A fitted model's guesses:

Calculations on KMn2Cl6 [C2] with ML-r2SCAN+U+rVV10 shifted to the HSE06 gap yield an ideal solar cell efficiency for a 0.5 μm thick absorber with direct absorption only of 23 %. Calculations on HoCdAlO4 [Imma, no. 74] with ML-r2SCAN shifted to the HSE06 gap yield an ideal solar cell efficiency for a 0.5 μm thick absorber with direct absorption only of 0 %. Calculations on C6H8CdClO3P [C2/c] with ML-r2SCAN+rVV10 shifted to the HSE06 gap yield an ideal solar cell efficiency for a 0.5 μm thick absorber with direct absorption only of 0 %. With ML-r2SCAN shifted to the HSE06 gap, we obtain for FrHgAlF6 [Imma, no. 74] an ideal solar cell efficiency for a 0.5 μm thick absorber with direct absorption only of 0 %. With ML-r2SCAN+U shifted to the HSE06 gap, we obtain for BiCoRh2O6 [R3, no. 146] an ideal solar cell efficiency for a 0.5 μm thick absorber with direct absorption only of 19 %. Calculations on RbH2SBr [Pmma, no. 51] with ML-r2SCAN+rVV10 shifted to the HSE06 gap yield an ideal solar cell efficiency for a 0.5 μm thick absorber with direct absorption only of 0 %. With ML-r2SCAN+rVV10 shifted to the HSE06 gap, we obtain for Ba2Y2S5 [P-3m1] an ideal solar cell efficiency for a 0.5 μm thick absorber with direct absorption only of 2 %. Calculations on NaAuTe4O14 [P21/c, no. 14] with ML-r2SCAN shifted to the HSE06 gap yield an ideal solar cell efficiency for a 0.5 μm thick absorber with direct absorption only of 3 %. Calculations on Cs2CaCd3Pb2Br14 [Fm-3m, no. 225] with ML-r2SCAN+rVV10 shifted to the HSE06 gap yield an ideal solar cell efficiency for a 0.5 μm thick absorber with direct absorption only of 0 %. Calculations on C7H11ClN2O2S [P-1, no. 2] with ML-r2SCAN+rVV10 shifted to the HSE06 gap yield an ideal solar cell efficiency for a 0.5 μm thick absorber with direct absorption only of 0 %. Calculations on B8H12N12 [P21/c] with ML-r2SCAN+rVV10 shifted to the HSE06 gap yield an ideal solar cell efficiency for a 0.5 μm thick absorber with direct absorption only of 0 %. Calculations on Ge8H8Cl3N3O4S2 [P-1, no. 2] with ML-r2SCAN+rVV10 shifted to the HSE06 gap yield an ideal solar cell efficiency for a 0.5 μm thick absorber with direct absorption only of 0 %. Calculations on DyEr3Ti4F28 [P21/c, no. 14] with ML-r2SCAN shifted to the HSE06 gap yield an ideal solar cell efficiency for a 0.5 μm thick absorber with direct absorption only of 0 %. With ML-r2SCAN+U shifted to the HSE06 gap, we obtain for Sb3MoF8 [I-42m] an ideal solar cell efficiency for a 0.5 μm thick absorber with direct absorption only of 2 %. Calculations on Fr4RbI5 [Immm, no. 71] with ML-r2SCAN+rVV10 shifted to the HSE06 gap yield an ideal solar cell efficiency for a 0.5 μm thick absorber with direct absorption only of 0 %. With ML-r2SCAN shifted to the HSE06 gap, we obtain for CaAl2F8 [I-4, no. 82] an ideal solar cell efficiency for a 0.5 μm thick absorber with direct absorption only of 0 %. Calculations on La2YNbO7 [P21/c, no. 14] with ML-r2SCAN shifted to the HSE06 gap yield an ideal solar cell efficiency for a 0.5 μm thick absorber with direct absorption only of 0 %. With ML-r2SCAN+U shifted to the HSE06 gap, we obtain for TlCeCu2Br6 [R3] an ideal solar cell efficiency for a 0.5 μm thick absorber with direct absorption only of 1 %. Calculations on In(BH3)3Cl3 [P-1] with ML-r2SCAN+rVV10 shifted to the HSE06 gap yield an ideal solar cell efficiency for a 0.5 μm thick absorber with direct absorption only of 0 %. Calculations on NaRuInH6 [P312, no. 149] with ML-r2SCAN shifted to the HSE06 gap yield an ideal solar cell efficiency for a 0.5 μm thick absorber with direct absorption only of 0 %. Calculations on GaAlSeS [P3m1, no. 156] with ML-r2SCAN+rVV10 shifted to the HSE06 gap yield an ideal solar cell efficiency for a 0.5 μm thick absorber with direct absorption only of 5 %. With ML-r2SCAN shifted to the HSE06 gap, we obtain for Ba2GdPaO6 [Fm-3m, no. 225] an ideal solar cell efficiency for a 0.5 μm thick absorber with direct absorption only of 0 %. Calculations on V2Zn2ClO6F [C2/c, no. 15] with ML-r2SCAN shifted to the HSE06 gap yield an ideal solar cell efficiency for a 0.5 μm thick absorber with direct absorption only of 0 %. Calculations on C10H20BrNO3 [Cc] with ML-r2SCAN+rVV10 shifted to the HSE06 gap yield an ideal solar cell efficiency for a 0.5 μm thick absorber with direct absorption only of 0 %.